These calculated values have been blurred a little, so none is exact

When the In-on-Hf substitution and interstitial H side by side in monoclinic HfO2 [P21/c] is calculated with approximate HSE06 (remark: the host may rearrange around In_Hf(+1)), the Fermi-level-dependent binding energy at the host's own trapped hole's level is 0.11 eV.
We ran approximate r2SCAN on mobile interstitial Sn in charge state +2 in SiC [F-43m] (3C) (remark: The final single points moved r2SCAN's barrier by +0.29 eV, so it depends on the k-points, or on which electronic state a run finds; In r2SCAN another form that isn't compact lies up to 0.3 eV below the one that the barrier counts from; At the lowest form or the saddle a carrier is only weakly bound, and spreads over much of the supercell; At the highest saddle the closed shell isn't the lowest electronic state) and found that its migration barrier (in all three dimensions) is 3.95 eV.